Al2O3 with a Ba3Lu overlayer | ML-r²SCAN (remark: a learned potential made the glass) | rigid work of separation: 2.71 J/m²
AlCu on amorphous Al2O3 | ML-r²SCAN (remark: a learned potential made the glass) | rigid work of separation: 1.43 J/m²